Neural-network predictions for possibly hypothetical materials (not simulated directly):

ML-r²SCAN+rVV10 with HSE06 band edges gives Al on Mg's site in Mg2Cd3Se5 (space group I-4m2) (in the growth that favours it most) (remark: further charges may be stable) a midgap formation energy of -0.56 eV.
ML-r²SCAN with HSE06 band edges gives a Mg_La center in monoclinic calcium lanthanum niobium oxide (Ca2LaNbO6) (space group Pc) (in the growth that favours it most) (remark: further charges may be stable) a midgap formation energy of 0.70 eV.
ML-r²SCAN with HSE06 band edges predicts that a Si_Ca center in monoclinic calcium lanthanum gallium sulfide (CaLaGa3S7) (space group P21) (in the growth that favours it most) (remark: further charges may be stable) has a midgap formation energy of 1.49 eV.
ML-r²SCAN with HSE06 band edges predicts that an O_Se center in monoclinic FeSbSe (space group P21/c) (in the growth that favours it most) (remark: further charges may be stable) has a midgap formation energy of 2.03 eV.
ML-r²SCAN with HSE06 band edges predicts that a Ca_Sr center in orthorhombic LiSr4SiS4 (space group Pban) (in the growth that favours it most) (remark: further charges may be stable) has a midgap formation energy of 0.13 eV.
ML-r²SCAN with HSE06 band edges predicts that a Sr_Sc center in cubic scandium carbide (Sc4C3) (space group I-43d) (in the growth that favours it most) (remark: further charges may be stable) has a midgap formation energy of 2.08 eV.
ML-r²SCAN with HSE06 band edges gives an O_i center in orthorhombic bismuth oxide (Bi2O3) (space group Pccn) (in the growth that favours it most) (remark: further charges may be stable) a midgap formation energy of 1.16 eV.
ML-r²SCAN+rVV10 with HSE06 band edges gives a Br_Te center in orthorhombic Cd2ZnTe2Se (space group Cmc21) (in the growth that favours it most) (remark: further charges may be stable) a midgap formation energy of 0.19 eV.
an ML model of the study of a defect (r²SCAN+rVV10, against HSE06's band edges) predicts that a Rh_Ga center in tetragonal ordered GaSb0.75As0.25 (space group I-42m) (remark: further charges may be stable) has an energy of formation of the defect with the Fermi energy at the gap centre, in the growth limit that favours it of 2.35 eV.
an ML model of the study of a defect (r²SCAN+rVV10, against HSE06's band edges) predicts that interstitial H in Sb4Se3S3 (space group Pmc21) (remark: further charges may be stable) has an energy of formation of the defect with the Fermi energy at the gap centre, in the growth limit that favours it of 0.75 eV.
ML-r²SCAN with HSE06 band edges gives a Li_Mg center in tetragonal Ba2MgSi2O7 (in the growth that favours it most) (remark: further charges may be stable) a midgap formation energy of 0.16 eV.
ML-r²SCAN with HSE06 band edges gives an Al_Nb center in triclinic titanium niobium silver oxide (Ti3Nb7AgO25) (space group P-1) (in the growth that favours it most) (remark: further charges may be stable) a midgap formation energy of 1.38 eV.
ML-r²SCAN with HSE06 band edges gives a H_i center in orthorhombic ordered Ga0.25Al0.75N (space group Pmn21) (in the growth that favours it most) (remark: further charges may be stable) a midgap formation energy of 2.33 eV.
an ML model of the study of a defect (r²SCAN, against HSE06's band edges) gives a Zn_i center in rhombohedral thulium aluminum oxide (Tm3AlO6) (space group R-3) (remark: further charges may be stable) an energy of formation of the defect with the Fermi energy at the gap centre, in the growth limit that favours it of 2.86 eV.
an ML model of the study of a defect (r²SCAN, against HSE06's band edges) predicts that a Zn_Al center in tetragonal Al2GeTe (space group I-42d) (remark: further charges may be stable) has an energy of formation of the defect with the Fermi energy at the gap centre, in the growth limit that favours it of 0.43 eV.
ML-r²SCAN+rVV10 with HSE06 band edges gives an O_As center in tetragonal ordered In0.5Ga0.5As (space group P-4m2) (in the growth that favours it most) (remark: further charges may be stable) a midgap formation energy of 1.72 eV.
an ML model of the study of a defect (r²SCAN, against HSE06's band edges) predicts that a H_i center in tetragonal copper zinc hafnium telluride (Cu2ZnHfTe4) (space group I-4) (remark: further charges may be stable) has an energy of formation of the defect with the Fermi energy at the gap centre, in the growth limit that favours it of 1.50 eV.
ML-r²SCAN with HSE06 band edges gives a Ba_Cs center in tetragonal cesium magnesium tungsten oxide (Cs6MgW3O13) (space group P-4) (in the growth that favours it most) (remark: further charges may be stable) a midgap formation energy of -0.59 eV.
an ML model of the study of a defect (r²SCAN+rVV10, against HSE06's band edges) gives a V_Ag center in monoclinic silver cadmium oxide (Ag2CdO2) (space group C2/c) (remark: further charges may be stable) an energy of formation of the defect with the Fermi energy at the gap centre, in the growth limit that favours it of 1.36 eV.
ML-r²SCAN+rVV10 with HSE06 band edges gives Tb on Li's site in Li3I2Br (space group Cmc21) (in the growth that favours it most) (remark: further charges may be stable) a midgap formation energy of 1.07 eV.
an ML model of the study of a defect (r²SCAN, against HSE06's band edges) predicts that a Se_i center in tetragonal ZnCN2 (space group I-4m2) (remark: further charges may be stable) has an energy of formation of the defect with the Fermi energy at the gap centre, in the growth limit that favours it of 3.88 eV.
ML-r²SCAN with HSE06 band edges predicts that a V_Tl center in tetragonal thallium yttrium tungsten oxide (TlYW2O8) (space group I-4) (in the growth that favours it most) (remark: further charges may be stable) has a midgap formation energy of -0.12 eV.
ML-r²SCAN with HSE06 band edges gives a W_Ta center in trigonal CsTa3O6(SeO3)2 (space group P-3m1) (in the growth that favours it most) (remark: further charges may be stable) a midgap formation energy of -0.34 eV.
ML-r²SCAN+rVV10 with HSE06 band edges predicts that a V_As center in monoclinic Ca6Sb2AsN (space group P21/c) (in the growth that favours it most) (remark: further charges may be stable) has a midgap formation energy of 0.94 eV.
ML-r²SCAN+rVV10 with HSE06 band edges gives a Cu_Mg center in rhombohedral MgCdTeSe (space group R3m) (in the growth that favours it most) (remark: further charges may be stable) a midgap formation energy of 0.09 eV.
ML-r²SCAN with HSE06 band edges gives Cu on Ta's site in Cu3TaSe3S (space group R3m) (in the growth that favours it most) (remark: further charges may be stable) a midgap formation energy of 1.18 eV.
ML-r²SCAN with HSE06 band edges gives a Cu_Zn center in tetragonal Ca2ZnSi2O7 (space group P-421m) (in the growth that favours it most) (remark: further charges may be stable) a midgap formation energy of 0.55 eV.
an ML model of the study of a defect (r²SCAN+rVV10, against HSE06's band edges) predicts that a Te_Sb center in monoclinic SbS2 (space group C2/m) (remark: further charges may be stable) has an energy of formation of the defect with the Fermi energy at the gap centre, in the growth limit that favours it of 0.55 eV.
ML-r²SCAN with HSE06 band edges predicts that a V_O center in monoclinic CaScBO4 (space group P21/m) (in the growth that favours it most) (remark: further charges may be stable) has a midgap formation energy of 0.18 eV.
ML-r²SCAN with HSE06 band edges predicts that a Ta_Cu center in tetragonal AgCuHgSiSe4 (space group I-4) (in the growth that favours it most) (remark: further charges may be stable) has a midgap formation energy of 2.06 eV.
ML-r²SCAN with HSE06 band edges gives an O_i center in monoclinic indium yttrium oxide (InY7O12) (space group C2/c) (in the growth that favours it most) (remark: further charges may be stable) a midgap formation energy of 0.99 eV.
ML-r²SCAN+rVV10 with HSE06 band edges gives Al vacancy in AgMg2AlTe4 (space group I-42m) (in the growth that favours it most) (remark: further charges may be stable) a midgap formation energy of 1.95 eV.